Rough figures, taken from calculations and perturbed at random.

Going by approximate HSE06, the binding energy E$_b$ (neutral defects, > 0 is attractive) for an Al atom occupying a Zn lattice site next to a Cl atom occupying a Te lattice site (AlZn–ClTe) in zinc-blende ZnTe (remark: the host may rearrange around Al_Zn–Cl_Te(0); Al_Zn–Cl_Te can rearrange into a lower defect) should be 1.7 eV.
Here the Φ$_{Bn}$ for the ScRu/GaN (0001) interface (remark: this method failed its lab check) is given by approximate r2SCAN with HSE06 band edges as 1.54 eV.
For the binding energy E$_b$ (neutral defects, > 0 is attractive) of a F atom occupying an O lattice site next to a Mg atom occupying a Ga lattice site (FO–MgGa) in β-gallium sesquioxide (C2/m), approximate HSE06 yields about 3.59 eV.
Result for Bi in place of As at the interface of AlAs on GaAs(001) (1.56×10¹⁴ per cm²), approximate HSE06 level, segregation energy E$_{seg}$ from the AlAs interior: about -0.33 eV.
Question: For Au migration by the vacancy mechanism in Pt (Fm-3m, fcc, on Pt's site, paired with a vacancy of Pt), what is the Arrhenius activation energy for diffusion in approximate r2SCAN? Answer: about 1.88 eV.
Entry for Sn incorporated on Ga or In sites at the In$_{0.5}$Ga$_{0.5}$P/GaAs(001) heterojunction interface (incorporated dose: 1.56x10^14 at/cm2): approximate HSE06 ΔE (substituting for Ga in bulk In$_{0.5}$Ga$_{0.5}$P, relative to the main interface site) = about 0.07 eV.
The (+1/0) CTL above the VBM for a Ga atom occupying a Si lattice site next to a Mg atom occupying a Si lattice site (GaSi–MgSi) in 4H-carborundum (P6$_3$mc) (remark: at or just beyond a band edge in HSE06), according to approximate HSE06, is about -0.4 eV.
Approximate HSE06 | an Al atom occupying a Hf lattice site next to an Y atom occupying a Hf lattice site (AlHf–YHf) in hafnium zirconate (Pc, ordered alloy) (remark: the host may rearrange around Al_Hf–Y_Hf(0)) | binding energy E$_b$ (neutral defects, > 0 is attractive) | about 1.66 eV
Property: segregation energy relative to the bulk; system: the In_Si defect coordinated to 2 Ge and 2 Si at site 2 in plane 2 of Si$_{0.5}$Ge$_{0.5}$/a-Ni$_{0.50}$(Si,Ge)0.50 junction sample 1; approximate r2SCAN (VASP, relaxed, k points: 4, spin orbit: False) value: -0.47 eV.
Modelling diffusion of Ca-site Be via Ca vacancies in fluorite-type calcium difluoride (Fm-3m, doubly negative) with approximate HSE06, one finds that the maximum E$_{saddle}$ among steps that move the dopant is about 0.93 eV.
Property: binding energy E$_b$ (neutral defects, > 0 is attractive); system: substitutional Al next to O at an interstitial site (Al$_\text{Si}$–O$_\text{i}$) in diamond cubic elemental silicon (Fd-3m); approximate HSE06 value: about -0.2 eV.
Within approximate PBE0, the binding energy E$_b$ (Li$_\text{Ga}^{0}$ + Ti$_\text{Ga}^{+1}$ → (Li$_\text{Ga}$-Ti$_\text{Ga}$)$^{+1}$, > 0 is attractive) for Li on Ga's site next to Ti on Ga's site in beta-Ga2O3 (C2/m) comes to 0.75 eV.
At the approximate r2SCAN+rVV10 with HSE06 band edges level, the barrier height for holes going from antimonene to MoSSe for a MoSSe/antimonene van der Waals heterostructure (remark: this method failed a lab check: barrier for holes) is 1.2 eV.
Result for diffusion of Mo-site Zn via Mo vacancies in bcc molybdenum (Im-3m), approximate r2SCAN level, solute-vacancy binding energy (positive = attractive): 0.29 eV.
[approximate r2SCAN] The migration barrier along [0 1 0] for diffusion of Ti-site In via Ti vacancies in anatase titanium(IV) oxide (I4$_1$/amd, net charge -5) (remark: The guest and the vacancy have formal charges of one sign, so they may repel, and be kept together only by the definition) is 2.42 eV.
